Estimates from a network trained on simulations for materials that may not exist

| Compound | Symmetry | System | Method | Remark | Result |
|---|---|---|---|---|---|
| CsKHgO₂ | I4mm | - | ML-HSE06 | - | ε_inf 2.99 |
| PbZr₂O₆(1 1 0) slab | P4₂/mnm | - | ML-r²SCAN+rVV10 | - | ionization potential (IP) 7.37 eV |
| Y₅AgSiS₃(1 0 1̄) slab | Cm | - | ML-r2SCAN | - | r²SCAN adsorption energy of H -0.45 eV |
| amorphous Te68La17Nb15 oxide | - | - | ML-r²SCAN+rVV10 | a learned potential made the glass | density ρ 5.47 g/cm^3 |
| CoNiSb₆ | C2/m | - | ML-r2SCAN | - | rigidity modulus 51 GPa |
| AlₓGa₁₋ₓAs (x = 0.4375)/InAs₁₋ₓSbₓ (x = 0.1875) heterojunction, strained to InAs (001) | - | - | ML-HSE06 + SOC | this method failed a lab check | valence band offset of Al₀.₄₃₇₅Ga₀.₅₆₂₅As with respect to InAs₀.₈₁₂₅Sb₀.₁₈₇₅ -0.13 eV |
| SrS₃ | P4̄2₁m | phosphorus replacing sulfur, under the most favorable growth conditions for the defect | ML-r²SCAN with HSE06 band edges | further charges may be stable | defect formation energy E^f for a mid-gap Fermi level 1.83 eV |
| ZnIn₂SiN₄ | I4̄ | - | ML-r²SCANh | - | low-frequency dielectric constant 10.6 |
| K₂UI₂Cl₄ | I4/mmm | - | ML-r²SCAN+rVV10 | - | hole effective mass m_p* 9.2 m0 |
| Be₉Zn₃TeH₆Br₆O₁₄ | C2/c | - | ML-HSE06 with spin-orbit coupling where it matters, averaged at 300 K, over all directions | - | ⟨m_h*⟩ (HSE06) 3.8 m0 |
| Ti₂Te₁₈MoW₆(0001) slab | R3 | from the bulk band edges | ML-HSE06 | - | ionization potential (IP) 4.99 eV |
| NiSb₃(PO₄)₆ | P1 | - | ML-HSE06 | - | ε_inf 3.01 |
| PoTeO₄ | I4/mmm | - | ML-HSE06 | - | ε_inf 6.20 |
| YPo | Fm-3m | neutral Po vacancy, Po-rich | ML-r2SCAN | - | E_form 2.79 eV |
| Pt₈Al(1 1 0) slab | I4/mmm | - | ML-RPBE | - | ΔE_CO* (RPBE) -1.55 eV |
| R-3m CdCN2(01-12) on P42/mnm SnO2(101) | - | - | ML-r²SCAN+rVV10 with HSE06 band edges | - | valence band offset of CdCN₂ with respect to SnO₂ 1.68 eV |
| CaHPIn4·2H2O | Cc | - | ML-r²SCAN+rVV10 | without LO-TO splitting | ω_max(Γ) 2587 cm^-1 |
| LiUSnMoO₇ | P1 | - | ML-r²SCAN+U and HSE06 | - | ε_inf 5.07 |
| HgGa₄As₄Se | Cm | - | ML-r²SCAN and r²SCAN+rVV10 | - | ε_inf 11.8 |
| La4Zr5Sn4O22 | C2/m | (010) surface, from the bulk band edges | ML-r²SCAN+U | - | ionization potential (IP) 4.93 eV |
| amorphous Zr70Sr20Al10 oxide | - | - | ML-r²SCAN+rVV10 | a learned potential made the glass | Young's modulus of elasticity 113 GPa |
| Ac₃TaO₇(1 0 1) slab | P1̄ | - | ML-r2SCAN | - | surface energy 0.81 J/m2 |
| Mo₂N (100) (anti-anatase type) covered by Pb (111) | - | - | ML-r²SCAN+rVV10 | this method failed a lab check | separation work 1.75 J/m2 |
| SrCa4Pt2 | P21/m | - | ML-r2SCAN | - | rigidity modulus 13.7 GPa |
| Mg₂ZrV₄MoNO₁₅ | P1̄ | - | ML-r²SCAN+U | - | rigidity modulus 50 GPa |
| FeCuAg₉Ge₆B₂ | C2/m | - | ML-r2SCAN | - | formation enthalpy 0.17 eV atom⁻¹ |
| V₂MoPt | P4/mmm | - | ML-r2SCAN | - | formation enthalpy -0.34 eV atom⁻¹ |
| Zr2Ga on GaN(000-1) | - | - | ML-r²SCAN with HSE06 band edges | this method failed a lab check | n-SBH 0.80 eV |
| CaSrCu₃ | Cmcm | - | ML-r2SCAN | - | plasma energy 4.49 eV |
| HfIr₃Si(1 1 1) slab | Pm3̄m | - | ML-r²SCAN+rVV10 | - | work function φ 4.99 eV |
| YGa₃ | I4/mmm | gallium vacancy hopping, path: the easiest | ML-r²SCAN on a learned potential's paths | - | diffusion barrier 0.40 eV |
| Al₂CS | Pm | sulfur on the carbon site | ML-DD-RSH-CAM | further charges may be stable | (0/-) defect level above the top of the valence band 3.01 eV |